Surrogate-model predictions

Compound; Space group; Case; Theory; Remark; Result
h-BN; P63/mmc; Ga on B's site next to Li on B's site; ML-estimated hybrid DFT (HSE06); -; binding energy Eb ((Ga_B-Li_B)′′ from Ga_B^{×} + Li_B′′, > 0 is attractive) 0.18 eV
monoclinic hafnium dioxide; P2_1/c; nearest-neighbor S_O–K_Hf pair; ML-estimated hybrid DFT (HSE06); -; binding energy Eb (EF = Ev + Eg/2, > 0 is attractive) 1.1 eV
cubic indium(III) phosphide; F-43m; nearest-neighbor Co_i–Al_In pair; ML-estimated hybrid DFT (HSE06); shallow levels aren't counted; (2+/+) charge transition level above the VBM 0.29 eV
wurtzite gallium(III) nitride; P6_3mc; nearest-neighbor Sn_Ga–Cu_Ga pair; ML-hybrid DFT (HSE06); -; binding energy Eb ((Cu_Ga-Sn_Ga)′ from Cu_Ga′′ + Sn_Ga^{•}, > 0 is attractive) 0.92 eV
α-quartz silicon dioxide; -; nearest-neighbor Be_i–Zr_Si pair; surrogate hybrid DFT (HSE06); shallow levels aren't counted; (2+/+) charge transition level above the VBM 4.72 eV
cubic scandium(III) oxide; -; nearest-neighbor V_Sc–I_O pair; ML-estimated hybrid DFT (HSE06); shallow levels aren't counted; (3+/2+) charge transition level above the VBM 0.47 eV
diamond (carbon); -; nearest-neighbor Sc_C–F_C pair; ML-predicted hybrid DFT (HSE06); -; binding energy Eb (n-type limit, EF = Ec, > 0 is attractive) 3.58 eV
tetragonal SrTiO3; I4/mcm; Hf on Ti's site next to S on O's site; estimated hybrid DFT (HSE06); -; binding energy Eb ((Hf_Ti-S_O)^{••••••} from Hf_Ti^{×} + S_O^{••••••}, > 0 is attractive) -0.04 eV
rutile germanium oxide; -; interstitial hydrogen (H_i) diffusion, 1- charge state; estimated DFT (r2SCAN); -; migration barrier 0.68 eV
zinc-blende ZnTe; -; nearest-neighbor Ni_i–Ga_Zn pair; ML-predicted hybrid DFT (HSE06); shallow levels aren't counted; (2+/+) charge transition level above the VBM 0.13 eV
hexagonal lanthanum(III) oxide; -; interstitial cobalt (Co_i) diffusion, 2+ charge state; estimated DFT (r2SCAN); -; migration barrier 1 eV
4H-SiC; P63mc; Ga on Si's site next to N on Si's site; ML-estimated hybrid DFT (HSE06); -; binding energy Eb ((Ga_Si-N_Si)′ from Ga_Si′ + N_Si^{×}, > 0 is attractive) 0.22 eV
monoclinic zirconium oxide; -; nearest-neighbor Ni_i–Mg_Zr pair; ML-estimated hybrid DFT (HSE06); -; binding energy Eb (neutral pair from neutral constituents, > 0 is attractive) 4.42 eV
bixbyite indium sesquioxide; Ia-3; nearest-neighbor N_O–Cl_O pair; ML-estimated hybrid DFT (HSE06); shallow levels aren't counted; (4+/3+) charge transition level above the VBM 0.82 eV
zinc-blende Si0.5Ge0.5; -; nearest-neighbor V_Ge–Ni_Ge pair, compositionally ordered alloy; surrogate hybrid DFT (HSE06); -; binding energy Eb (p-type limit, EF = Ev, > 0 is attractive) 1 eV
ZB gallium(III) arsenide; -; nearest-neighbor W_Ga–As_Ga pair; ML-predicted hybrid DFT (HSE06); -; binding energy Eb ((As_Ga-W_Ga)′ from As_Ga^{×} + W_Ga′, > 0 is attractive) 0.4 eV
α-aluminium oxide; -; nearest-neighbor Sn_Al–La_Al pair; surrogate hybrid DFT (HSE06); -; binding energy Eb ((La_Al-Sn_Al)′ from La_Al^{×} + Sn_Al′, > 0 is attractive) 0.36 eV
elemental silicon-I; -; pair made of interstitial vanadium and palladium on a lattice site; estimated hybrid DFT (HSE06); -; binding energy Eb ((Pd_Si-vanadium_i)^{••} from Pd_Si^{×} + vanadium_i^{••}, > 0 is attractive) 0.86 eV
CuAu-I ordered In0.5Ga0.5As; -; nearest-neighbor V_In–Ge_In pair, compositionally ordered alloy; ML-predicted hybrid DFT (HSE06); shallow levels aren't counted; (−/2−) charge transition level above the VBM 0.51 eV
HfZrO4; Pc; Sc on Hf's site next to interstitial Fe, an ordered alloy; surrogate hybrid DFT (HSE06); -; binding energy Eb ((Sc_Hf-Fe_i)^{×} from Sc_Hf′ + Fe_i^{•}, > 0 is attractive) 0.4 eV
rhombohedral lithium metatantalate; -; interstitial platinum (Pt_i) diffusion, 1+ charge state; ML-estimated DFT (r2SCAN); -; migration barrier 1.54 eV
cubic boron monoarsenide; -; nearest-neighbor C_i–Ca_B pair; estimated hybrid DFT (HSE06); -; binding energy Eb ((Ca_B-C_i)′ from Ca_B′ + C_i^{×}, > 0 is attractive) 0.52 eV
β-gallia; C2/m; nearest-neighbor Cu_Ga–Cl_O pair; ML-estimated hybrid DFT (HSE06); -; binding energy Eb ((Cl_O-Cu_Ga)′ from Cl_O^{•} + Cu_Ga′′, > 0 is attractive) 1.66 eV
wurtzite BeO; P63mc; Si on Be's site next to interstitial Li; ML-estimated hybrid DFT (HSE06); shallow levels aren't counted; (−/3−) charge transition level above the VBM 8.45 eV